Values estimated by a neural network for possibly hypothetical materials

ML-r²SCAN+rVV10 shifted to the HSE06 gap run on orthorhombic Rb2PdI2F2 (Pmm2, orthorhombic) finished: Δn(λ → ∞) = 0.4
ML-r²SCAN shifted to the HSE06 gap run on monoclinic Cu2ZnSiTeS3 (Cm, monoclinic) finished: Δn(λ → ∞) = 0.11
ML-r²SCAN+U shifted to the HSE06 gap run on Ba2FeO3 (P-1) finished: Δn(λ → ∞) = 0.07
ML-r²SCAN shifted to the HSE06 gap run on monoclinic NaZrO(PO4) (C2/c, monoclinic) finished: Δn(λ → ∞) = 0.13
ML-r²SCAN+U shifted to the HSE06 gap run on tetragonal BaZnCr2O8 (P-4, tetragonal) finished: Δn(λ → ∞) = 0.03
ML-r²SCAN shifted to the HSE06 gap run on La3Nb2N5S2 (I4/mmm) finished: Δn(λ → ∞) = 0.17
ML-r²SCAN shifted to the HSE06 gap run on orthorhombic Ac2Sb3O9H3 (Pnma, orthorhombic) finished: Δn(λ → ∞) = 0.04
ML-r²SCAN+rVV10 shifted to the HSE06 gap run on orthorhombic N2O (dinitrogen oxide) (Pnma, orthorhombic) finished: Δn(λ → ∞) = 0.26
ML-r²SCAN+rVV10 shifted to the HSE06 gap run on orthorhombic Cs2AgAlP2 (Ibam, orthorhombic) finished: Δn(λ → ∞) = 0.18
ML-r²SCAN+rVV10 shifted to the HSE06 gap run on monoclinic KGaTe2 (C2/c, monoclinic) finished: Δn(λ → ∞) = 0.13
ML-r²SCAN+rVV10 shifted to the HSE06 gap run on triclinic C10H4Cl4N2 (P-1, triclinic) finished: Δn(λ → ∞) = 0.4
ML-r²SCAN shifted to the HSE06 gap + SOC run on monoclinic Cs3InCl6 (C2/c, monoclinic) finished: Δn(λ → ∞) = 0.007
ML-r²SCAN shifted to the HSE06 gap run on monoclinic Y2CdCu6S7 (P2_1/m, monoclinic) finished: Δn(λ → ∞) = 0.10
ML-r²SCAN shifted to the HSE06 gap run on monoclinic Ba3Y2Np2N9O22 (Cc, monoclinic) finished: Δn(λ → ∞) = 0.08
ML-r²SCAN shifted to the HSE06 gap run on Cs4Na2TlPdRh6F29 (P1) finished: Δn(λ → ∞) = 0.05
ML-r²SCAN+rVV10 shifted to the HSE06 gap run on triclinic B15H16O2S (P-1, triclinic) finished: Δn(λ → ∞) = 0.11